Rough figures, taken from calculations and perturbed at random

[approximate HSE06] wurtzite GaN, nearest-neighbor pair of interstitial F and a P_N substitution (remark: F_i can rearrange into a lower defect): binding energy of the pair in charge state -1 = 0.31 eV
[approximate HSE06] diamond cubic Si [Fd-3m], N on Si's site next to interstitial O: stabilization energy of the pair in N_Si(+1) + O_i(0) → N_Si–O_i(+1) = 1.16 eV
[approximate HSE06] monoclinic HfO2, 1NN complex of the Cu interstitial with Al at a site normally held by Hf: binding energy at E_F = the conduction band's bottom = 0.37 eV
[approximate HSE06] diamond (C), complex of Be on the C site and P substituting for C: binding energy (positive if they attract) (Be_C(-2) + P_C(+1) → Be_C–P_C(-1)) = 2 eV
[approximate HSE06] baddeleyite (ZrO2), interstitial oxygen beside hafnium substituting for zirconium: charge-conserving binding energy for Hf_Zr(0) + O_i(-2) → Hf_Zr–O_i(-2) = -0.01 eV
[approximate HSE06] α-Al2O3, C on Al's site next to C on Al's site (remark: C_Al–C_Al(-4) may not be converged; the host may rearrange around C_Al(-3)): binding energy of the complex formed via C_Al(-3) + C_Al(-1) → C_Al–C_Al(-4) = 4.68 eV
[approximate HSE06] α-quartz SiO2, F occupying one O site as a nearest neighbour of one Hf atom in place of a host Si atom: binding energy (positive if they attract) (F_O(+1) + Hf_Si(0) → F_O–Hf_Si(+1)) = 0.98 eV
[approximate HSE06] Ge-I, C_Ge-S_Ge complex: binding energy (positive if they attract) (between neutral defects) = 0.57 eV
[approximate HSE06] β-Ga2O3, F on O's site next to Ti on Ga's site: binding energy of the pair in charge state +1 = 0.09 eV
[approximate HSE06] zircon-type HfSiO4, nearest-neighbor pair of a Si vacancy and an O vacancy (remark: v_O–v_Si(+2) can rearrange into a lower defect; the host may rearrange around v_O–v_Si(+2); v_O–v_Si can rearrange into a lower defect; v_Si(0) can rearrange into a lower defect; v_Si can rearrange into a lower defect): complex binding energy for total charge +2 = 3.67 eV
[approximate HSE06] w-AlN, Zn on Al's site next to Zr on Al's site: binding energy for E_F pinned at the conduction band's bottom = 0.16 eV
[approximate HSE06] Hf0.5Zr0.5O2 in hafnia's polar orthorhombic form, with Hf and Zr in alternate (001) planes, complex of strontium at a hafnium site and tantalum at a hafnium site: complex binding energy for total charge -3 = -0.39 eV
[approximate HSE06] β-Si3N4, Si on N's site next to Si on N's site: equilibrium binding energy at mid-gap = 3.42 eV
[approximate HSE06] wurtzite ZnO [P63mc], Li_Zn substitutional defect with the Ag-on-Zn substitution as its nearest neighbour (remark: Li_Zn probably holds its hole too weakly here): complex binding energy for total charge 0 = 0.58 eV